| Compound | Method | Remark | Volumetric mass density [g/cm^3] |
|---|---|---|---|
| non-crystalline S<sub>6</sub>Se<sub>76</sub>Sn<sub>18</sub> | ML-r2SCAN+rVV10 | a learned potential made the glass | 4.46 |
| non-crystalline As<sub>29</sub>Ge<sub>39</sub>Se<sub>32</sub> | ML-r2SCAN+rVV10 | a learned potential made the glass | 4.81 |
| non-crystalline B<sub>0.72</sub>Ga<sub>0.28</sub>O<sub>1.5</sub> | ML-r2SCAN+rVV10 | a learned potential made the glass | 2.73 |
| non-crystalline Ga<sub>0.78</sub>Ti<sub>0.14</sub>Ta<sub>0.08</sub>O<sub>1.65</sub> | ML-r2SCAN+rVV10 | a learned potential made the glass | 5.33 |
| non-crystalline Si<sub>0.59</sub>Hf<sub>0.41</sub>O<sub>x</sub>N<sub>y</sub> (N/(N+O) = 0.5) | ML-r2SCAN+rVV10 | a learned potential made the glass | 5.87 |
| non-crystalline Si<sub>0.54</sub>Hf<sub>0.46</sub>O<sub>x</sub>N<sub>y</sub> (N/(N+O) = 0.13) | ML-r2SCAN+rVV10 | a learned potential made the glass | 5.61 |
| amorphous Si34Sr34Y32 oxynitride with 30% N | ML-r2SCAN+rVV10 | a learned potential made the glass | 4.26 |
| non-crystalline Bi<sub>0.84</sub>Si<sub>0.16</sub>O<sub>x</sub>N<sub>y</sub> (N/(N+O) = 0.5) | ML-r2SCAN+rVV10 | a learned potential made the glass | 7.51 |